{"compound": "Mn9Mo2Zr", "space_group": "Cm", "system": "neutral missing Mn atom, in the manganese-rich limit", "method": "ML-r²SCAN", "formation energy [eV]": 1.61}
{"compound": "NiCo10B3", "space_group": "Fm-3m", "system": "neutral Ni vacancy, Ni-rich", "method": "ML-r²SCAN", "formation energy [eV]": 1.40}
{"compound": "Rb2AuVS4", "space_group": "Fddd", "system": "neutral Rb vacancy, Rb-rich", "method": "ML-r2SCAN+rVV10", "formation energy [eV]": 3.74}
{"compound": "O3TiZn", "space_group": "Pna21", "system": "neutral missing O atom, in the oxygen-rich limit", "method": "ML-r²SCAN", "formation energy [eV]": 5.14}
{"compound": "NaB(OH)4", "space_group": "P21/c", "system": "neutral H vacancy, H-rich", "method": "ML-r²SCAN", "formation energy [eV]": 2.87}
{"compound": "Bi2SeTe2", "space_group": "I4/mmm", "system": "neutral missing Bi atom, in the bismuth-rich limit", "method": "ML-r2SCAN+rVV10", "formation energy [eV]": 1.86}
{"compound": "CCr2FeGe", "space_group": "Cmcm", "system": "neutral missing C atom, in the carbon-rich limit", "method": "ML-r²SCAN", "formation energy [eV]": 0.92}
{"compound": "Ga2O9Y4", "space_group": "P21/c", "system": "neutral missing Y atom, in the yttrium-rich limit", "method": "ML-r²SCAN", "formation energy [eV]": 13.53}